Properties predicted by machine learning for real and hypothetical materials:

Within ML-r²SCAN+rVV10, the rhombohedral PdCoO₂(01-15)/tetragonal SnO₂(101) interface (remark: this method failed a lab check) is found to have a work of separation of 2.10 J/m2. the fcc Pt(111)/cubic InP(110) interface was studied in ML-r²SCAN+rVV10 (remark: this method failed a lab check), where its work of separation equals 2.65 J/m2. Within ML-r²SCAN+rVV10, the fcc Cu(111)/cubic NiAl(110) interface (remark: this method failed a lab check) is found to have a work of separation of 3.34 J/m2. Within ML-r²SCAN+rVV10, P212121 As2O5(100) on R-3m Ba3P2O8(0001) (remark: this method failed a lab check) is found to have a work of separation of 0.52 J/m2.